1. fcc Ti, dilute Hf solute: ML-DFT (r2SCAN) solution energy referenced to the solute's elemental chemical potential 0.26 eV
2. 2L-InSb2Se4I: ML-r²SCAN+rVV10 (remark: this method failed a lab check) energy per unit area required to separate the layers 0.293 J m-2
3. Pb(100) contact to Ba3V2O8(0001): ML-r²SCAN+rVV10 with HSE06 band edges (remark: this method failed a lab check) Schottky barrier to the conduction band 2.30 eV
4. Pr10Nb4Te3Se (I4mm): ML-DFT (r2SCAN) electron-phonon resistivity at 300 K 133 μΩ·cm
5. non-crystalline Sn19.1P12.2O68.7: ML-r²SCAN+rVV10 (remark: a learned potential made the glass) density ρ 4.79 g/cm³
6. NiSn2S5 (C2/c): ML-r²SCAN, with HSE06's ε∞ static k value 13.6
7. MgZnSi2N4 (Pna2_1), point defect N_i: ML-hybrid DFT (HSE06) (remark: further charges may be stable) charge-state transition level (0/1-) referenced to the VBM 2.85 eV
8. V2In2Hg4SeS7 (P-42m), calculated at 300 K: ML-DFT (r2SCAN) lattice thermal conductivity κl in the absence of isotopic disorder 0.61 W/(m·K)
9. Sr3Au2 (Cmc21): ML-r²SCAN+rVV10 shear modulus G 12.0 GPa
10. Sr5Ga6O14 (P2_1/c), point defect Co_Ga: ML-r²SCAN with HSE06 band edges (remark: further charges may be stable) charge-state transition level (0/1-) referenced to the VBM 3.30 eV
11. Co3IrAl4 (P4/mmm): ML-DFT (r2SCAN) shear modulus G 131 GPa
12. amorphous Mg36In29W24Ga11 oxide: ML-r²SCAN+rVV10 (remark: a learned potential made the glass) density ρ 5.81 g/cm³